# Approximate values from a learned model for known or invented materials

1. HfAl2Si (Cmcm, no. 63): ML-DFT (r2SCAN) unscreened Drude plasma energy 4.2 eV
2. Gd3Zr14Zn15Ni20 (R3m): ML-DFT (r2SCAN) unscreened Drude plasma energy 2.2 eV
3. SrRuRhGe2 (I-4m2, no. 119): ML-DFT (r2SCAN) unscreened Drude plasma energy 3.8 eV
4. La2AuGa (P4/mmm, no. 123): ML-DFT (r2SCAN) unscreened Drude plasma energy 4.2 eV
5. Sc3Si2 (Pnma, no. 62): ML-DFT (r2SCAN) unscreened Drude plasma energy 1.8 eV
6. Ti2PtIr3 (Cmmm, no. 65): ML-DFT (r2SCAN) unscreened Drude plasma energy 4.3 eV
7. BaSr3Mg2 (P4/mmm, no. 123): ML-DFT (r2SCAN) unscreened Drude plasma energy 3.0 eV
8. Ir5Pd6Fe (Immm, no. 71): ML-DFT (r2SCAN) unscreened Drude plasma energy 4.0 eV
9. EuHfGe (I4/mmm, no. 139): ML-DFT (r2SCAN) unscreened Drude plasma energy 2.0 eV
10. Ca2Mg3Sc3Sn3Ge (P3m1, no. 156): ML-DFT (r2SCAN) unscreened Drude plasma energy 2.2 eV
11. Cu6NiAg12Ir2 (P-1): ML-DFT (r2SCAN) unscreened Drude plasma energy 4.4 eV
12. O6RhZn5 (Immm, no. 71): ML-DFT (r2SCAN) unscreened Drude plasma energy 2.1 eV
13. Au10Ga2Bi (P-1, no. 2): ML-DFT (r2SCAN) unscreened Drude plasma energy 5.0 eV
14. Ba4Ta5Zn2N5 (P4/mmm, no. 123): ML-DFT (r2SCAN) unscreened Drude plasma energy 2.7 eV
15. La2Si3 (I-43d): ML-DFT (r2SCAN) unscreened Drude plasma energy 1.7 eV
16. ZrIrMn5 (P4/mmm, no. 123): ML-DFT (r2SCAN) unscreened Drude plasma energy 3.1 eV
17. PtBiAs (P4/nmm, no. 129): ML-r2SCAN+rVV10 unscreened Drude plasma energy 3.8 eV
18. Th3Ti3Co11GeB4 (Cm, no. 8): ML-DFT (r2SCAN) unscreened Drude plasma energy 2.1 eV
19. Zr5TaSn2 (P-4m2, no. 115): ML-DFT (r2SCAN) unscreened Drude plasma energy 3.2 eV
20. La2NiN (Cmcm): ML-DFT (r2SCAN) unscreened Drude plasma energy 3.5 eV
21. Ca2Au4Mg3Sb (P-4m2, no. 115): ML-DFT (r2SCAN) unscreened Drude plasma energy 4.2 eV
22. Sc3CuAlAs2 (Imm2, no. 44): ML-DFT (r2SCAN) unscreened Drude plasma energy 2.7 eV
23. Fe6IrCu (Pm-3, no. 200): ML-DFT (r2SCAN) unscreened Drude plasma energy 4.5 eV
24. YAg3Si2 (C2/m, no. 12): ML-DFT (r2SCAN) unscreened Drude plasma energy 3.8 eV